# Approximate values from a learned model for materials that may not exist (not first-principles results)

Sc5Ni4Zn (P4/mmm)
functional: ML-r2SCAN
hydrostatic bulk modulus: 108 GPa